Machine-learning estimates, not calculations

ML-r2SCAN run on GaP (F-43m), Mn in interstitial configuration with charge +3, zinc-blende finished: diffusion barrier = 1.23 eV
surrogate HSE06 run on La2O3, interstitially diffusing C, q = 0, hexagonal finished: kinetic barrier to long-range diffusion = 1.64 eV
ML-estimated r2SCAN run on C, Cr_i, q = +2, diamond-cubic finished: activation energy for migration = 2.47 eV
estimated HSE06 run on SiC, substitutional Re on the C sublattice diffusing with a C vacancy in the +2 charge state, 3C finished: migration barrier = 5.51 eV
ML-predicted r2SCAN run on bixbyite Sc2O3, As(i) carrying total charge +1 finished: rate-limiting migration barrier = 1.28 eV
ML-estimated r2SCAN run on Ge, Mn_int in charge state +1, diamond-cubic finished: migration barrier = 0.31 eV
surrogate r2SCAN run on WSe2, As(i) in charge state +3, bulk 2H finished: migration barrier = 1.47 eV
ML-predicted r2SCAN run on Ga2O3, Sc_i in charge state +3, β-phase finished: rate-limiting migration barrier = 0.83 eV
estimated HSE06 run on monoclinic ZrO2, Se_int [+6] finished: hopping barrier for long-range diffusion = 2.6 eV
ML-estimated r2SCAN run on NiSi (Pnma), substitutional Mg on the Si sublattice diffusing with a Si vacancy, orthorhombic finished: kinetic barrier to long-range diffusion = 1.81 eV
estimated r2SCAN run on MoS2, +3 state of Ta interstitial, bulk 2H finished: migration enthalpy = 1.46 eV
ML-estimated r2SCAN run on ZnO (P63mc), molybdenum migration by the interstitial mechanism, wurtzite, charge +3 finished: energy barrier for diffusion (excluding formation) = 1.21 eV
ML-estimated r2SCAN run on CdTe, Se_Te–V_Te pair in charge state +1, zinc-blende finished: hopping barrier for long-range diffusion = 1.45 eV
estimated r2SCAN run on TiN (Fm-3m), Si hopping via vacancies, rock-salt, on N's site, paired with a vacancy of N finished: migration barrier = 4.03 eV
ML-r2SCAN run on CoSi2 (Fm-3m), Pd_Si + V_Si complex, fluorite-type finished: migration barrier = 1.74 eV
ML-predicted r2SCAN run on ZnSe (F-43m), W_Zn with a neighbouring V_Zn carrying total charge -1, zinc-blende finished: migration barrier = 1.9 eV
ML-predicted r2SCAN run on Al2O3 (C2/m), interstitial Mn diffusion, θ-phase, charge +1 finished: long-range migration barrier = 0.37 eV
ML-estimated r2SCAN run on BAs (F-43m), -3 state of Ta_B + V_B complex, zinc-blende finished: migration energy = 3.63 eV
ML-estimated r2SCAN run on InP, -1 state of H_i, zinc-blende finished: migration barrier = 1.08 eV
surrogate HSE06 run on HfSiO4 (I41/amd), interstitial bismuth diffusion, zircon-type, charge +1 finished: migration barrier = 0.46 eV
ML-estimated HSE06 run on ZnS (F-43m), migration of interstitial lithium, zinc-blende, charge +1 finished: migration enthalpy = 0.62 eV
ML-predicted r2SCAN run on BeO (P63mc), vacancy-mediated Te diffusion, wurtzite, on O's site, paired with a vacancy of O, charge 0 finished: migration barrier = 5.59 eV
estimated HSE06 run on SnO2 (P42/mnm), H in interstitial configuration with charge -1, rutile finished: hopping barrier for long-range diffusion = 0.72 eV
estimated r2SCAN run on Ag, S_Ag bound to a nearest-neighbour Ag vacancy, fcc finished: diffusion barrier = 0.48 eV